Estimates for ideal, clean interfaces

estimated r2SCAN+rVV10 gives WC(10-10) deposited on SrTl(111) a work of interfacial separation of 2 J m⁻².

estimated r2SCAN+rVV10 predicts that YbIn(100) deposited on LiCl(100) (remark: this method failed a lab check: work of separation) has a work of interfacial separation of 0.6 J m⁻².

estimated r2SCAN+rVV10 predicts that Fm-3m NaCl(100) on Amm2 BaTiO3(010) has a work of interfacial separation of 0.5 J m⁻².

estimated r2SCAN+rVV10 predicts that trigonal Pr2O3(01-11) deposited on CaF2(111) has a work of interfacial separation of 1.1 J m⁻².

estimated r2SCAN+rVV10 gives NbIr3(100) deposited on cubic ZnS(100) (remark: this method failed a lab check: work of separation) a work of interfacial separation of 2.9 J m⁻².

estimated r2SCAN+rVV10 gives YSb(100) deposited on TiIr3(100) a work of interfacial separation of 3.1 J m⁻².

estimated r2SCAN+rVV10 predicts that PtS2(0001) deposited on Mg2Ge(110) has a work of interfacial separation of 0.7 J m⁻².

estimated r2SCAN+rVV10 gives Fm-3m Li2S(110) on C2/c ZrMo2O8(001) a work of interfacial separation of 0.9 J m⁻².

estimated r2SCAN+rVV10 gives Pb2ZrTiO6(110) [perovskite (100)] deposited on CsAu(110) a work of interfacial separation of 0.8 J m⁻².

estimated r2SCAN+rVV10 predicts that Ir(111) deposited on Na3P(10-10) (remark: this method failed a lab check: work of separation) has a work of interfacial separation of 2.1 J m⁻².

estimated r2SCAN+rVV10 predicts that Ti3AlC(100) deposited on NbP(001) has a work of interfacial separation of 4 J m⁻².

estimated r2SCAN+rVV10 predicts that Co2FeGa(100) deposited on AgCuS(010) (remark: this method failed a lab check: work of separation) has a work of interfacial separation of 2.6 J m⁻².

estimated r2SCAN+rVV10 gives Pt2Si(101) deposited on Bi2Ti4O11(100) (remark: this method failed a lab check: work of separation) a work of interfacial separation of 0.4 J m⁻².

estimated r2SCAN+rVV10 predicts that FeAl3Si2(001) deposited on PtSn(10-11) has a work of interfacial separation of 3.5 J m⁻².

estimated r2SCAN+rVV10 gives LiPd(10-11) deposited on TaIr3(111) a work of interfacial separation of 3.7 J m⁻².

estimated r2SCAN+rVV10 gives V3B2(100) deposited on MgF2(100) (remark: this method failed a lab check: work of separation) a work of interfacial separation of 1.2 J m⁻².

estimated r2SCAN+rVV10 gives K(110) on LiAlO2(100) (γ-LiAlO2 structure) (remark: this method failed a lab check: a work of adhesion's change between two substrates) a work of separation (WoS) of 0.3 J m⁻².

estimated r2SCAN+rVV10 predicts that TiGa3(112) deposited on Hf5Te4(110) has a work of interfacial separation of 1.5 J m⁻².

estimated r2SCAN+rVV10 gives X1 oxyorthosilicate-structured La2SiO5(−101) with a Tl(0001) overlayer (remark: this method failed a lab check: a work of adhesion's change between two substrates) a work of separation (WoS) of 0.5 J m⁻².

estimated r2SCAN+rVV10 gives HgF2(111) deposited on Ag2BaGeS4(100) a work of interfacial separation of 1.3 J m⁻².

estimated r2SCAN+rVV10 predicts that Imm2 Cu2GeTe3(101) on P-62m CaAgP(0001) (remark: this method failed a lab check: work of separation) has a work of interfacial separation of 0.9 J m⁻².

estimated r2SCAN+rVV10 gives ThTe(111) deposited on Pd2Si(11-21) a work of interfacial separation of 2.6 J m⁻².

estimated r2SCAN+rVV10 predicts that NaCl(100) deposited on Ba2CaWO6(110) has a work of interfacial separation of 0.5 J m⁻².

estimated r2SCAN+rVV10 gives SrCaSi(001) deposited on WS2(0001) a work of interfacial separation of 0.7 J m⁻².